Rough figures, taken from calculations and perturbed at random.

Property: minimum computed energy of the pair at 4.5 Å relative to the pair at its shortest separation (total charge 0); system: the B_Ga–B_Ga center in GaN; approximate r2SCAN value: about -0.6 eV.
If approximate r2SCAN is used for the F_O–Zn_In center in bixbyite In2O3, the resulting minimum computed energy of the pair at 4.3 Å relative to the pair at its shortest separation (total charge 0) is 0.66 eV.
The approximate r2SCAN functional places the minimum computed energy of the pair at 3.85 Å relative to the pair at its shortest separation (total charge +1) for the As_Si–Sn_Si center in Si at 0.0 eV.
Within approximate r2SCAN, the minimum computed energy of the pair at 4.77 Å relative to the pair at its shortest separation (total charge 0) for F on O's site next to Y on Hf's site in HfZrO4 (Pc, an ordered alloy) comes to about 0.4 eV.
Evaluating the minimum computed energy of the pair at 5.36 Å relative to the pair at its shortest separation (total charge -4) for the Mg_Al–Va_Al center in rhombohedral perovskite LaAlO3 with approximate r2SCAN gives about -0.18 eV.
At the approximate r2SCAN level, the minimum computed energy of the pair at 3.64 Å relative to the pair at its shortest separation (total charge -2) for C on N's site next to Mg on Al's site in wurtzite AlN (P63mc) is about -0.43 eV.
Our approximate r2SCAN estimate of the minimum computed energy of the pair at 2.95 Å relative to the pair at its shortest separation (total charge -1) for the Al_C–Ge_C center in C (#227) is -3.29 eV.
In the case of the C_Ge–Sn_Ge center in Ge, the minimum computed energy of the pair at 5.68 Å relative to the pair at its shortest separation (total charge 0) from approximate r2SCAN is about 0.3 eV.
Approximate r2SCAN predicts the minimum computed energy of the pair at 4.01 Å relative to the pair at its shortest separation (total charge 0) for the Si_Ge–Sn_Ge center in Ge to be about -0.09 eV.
Estimated minimum computed energy of the pair at 3.15 Å relative to the pair at its shortest separation (total charge -1) for the F_O–Va_Be center in alpha-BeO (approximate r2SCAN): 1.3 eV.
Next is Al on Ga's site next to O on N's site in wurtzite GaN (P63mc), where approximate r2SCAN puts the minimum computed energy of the pair at 3.23 Å relative to the pair at its shortest separation (total charge +1) at -0.05 eV.
The approximate r2SCAN value of the minimum computed energy of the pair at 3.62 Å relative to the pair at its shortest separation (total charge -1) for Ge on Si's site next to N on O's site in α-quartz SiO2 (P3221) is about 0.33 eV.
Entry for the F_O–Sn_In center in c-In2O3: approximate r2SCAN minimum computed energy of the pair at 4.11 Å relative to the pair at its shortest separation (total charge +2) = -0.1 eV.
For the Mg_Zr–Va_O center in m-ZrO2, approximate r2SCAN gives the minimum computed energy of the pair at 4.81 Å relative to the pair at its shortest separation (total charge 0) as about 1.1 eV.
Going by approximate r2SCAN, the minimum computed energy of the pair at 4.54 Å relative to the pair at its shortest separation (total charge -2) for the Al_Hf–Sc_Hf center in monoclinic HfO2 (#14) should be -0.1 eV.
The minimum computed energy of the pair at 5.37 Å relative to the pair at its shortest separation (total charge +2) for the Hf_Al–Hf_Al center in rhombohedral perovskite LaAlO3, according to approximate r2SCAN, is -0.30 eV.
Question: For the Sr_Hf–Ta_Hf center in monoclinic HfO2 (#14), what is the minimum computed energy of the pair at 4.54 Å relative to the pair at its shortest separation (total charge -1) in approximate r2SCAN? Answer: about 0.6 eV.
The value we adopt for the approximate r2SCAN minimum computed energy of the pair at 3.22 Å relative to the pair at its shortest separation (total charge 0) of Cl on O's site next to Mg on Al's site in α-Al2O3 (R-3c) is 0.34 eV.
